Machine-learning estimates, not calculations

Calculations on the As_Ga-O_N complex in wurtzite GaN with ML-predicted HSE06 yield a binding energy associated with As_Ga(0) + O_N(+1) → As_Ga–O_N(+1) of 0.88 eV.

Calculations on a single Li atom replacing Si as a nearest neighbour of one B atom in place of a host Si atom in alpha-quartz SiO2 with ML-HSE06 yield a binding energy when E_F lies at the conduction band's bottom of -2.13 eV.

Calculations on Be on Ga's site next to In on Ga's site in zinc-blende GaAs with ML-predicted HSE06 yield a binding energy in the neutral charge state of 0.02 eV.

Calculations on one P atom in place of a host O atom and a single Y atom replacing Ga side by side in β-Ga2O3 with ML-predicted HSE06 yield a fixed-charge binding energy (q = -1) of -0.45 eV.

Calculations on Li occupying one Al site and Sr on the Al sublattice on neighbouring sites in wurtzite AlN with ML-HSE06 yield a defect-pair binding energy for Li_Al(0) + Sr_Al(+1) → Li_Al–Sr_Al(+1) of 1.75 eV.

With surrogate HSE06, we obtain for the N_O-Sc_Al complex in α-Al2O3 in R-3c a fixed-charge binding energy for N_O(-1) + Sc_Al(0) → N_O–Sc_Al(-1) of -0.04 eV.

With surrogate HSE06, we obtain for the Mg_Zr-Ta_Hf complex in HfZrO4 in Pc (an ordered alloy) a binding energy for E_F pinned at mid-gap of 0.47 eV.

Calculations on As at a site normally held by Sn and the Cl_i defect side by side in alpha-SnO with surrogate HSE06 yield a binding energy with pair and constituents neutral of 1.08 eV.

Calculations on Zr on B's site next to interstitial Cu in bulk hexagonal BN with estimated HSE06 yield a neutral binding energy of 2.45 eV.

With surrogate HSE06, we obtain for one Pd atom in place of a host C atom paired with the Al_C substitutional defect at nearest-neighbour distance in cubic diamond (C) a binding energy of the complex formed via Al_C(-1) + Pd_C(+1) → Al_C–Pd_C(0) of 2.71 eV.

Calculations on an extra K atom between lattice sites as a nearest neighbour of S occupying one Ge site in diamond-cubic Ge in Fd-3m with estimated HSE06 yield a neutral complex dissociation energy of 0.7 eV.

With estimated HSE06, we obtain for a vanadium-on-Si substitution paired with a Br-on-Si substitution in 4H-SiC in P63mc a binding energy Eb (positive = bound) for Br_Si^•• + vanadium_Si^× -> (Br_Si-vanadium_Si)^•• of 0.59 eV.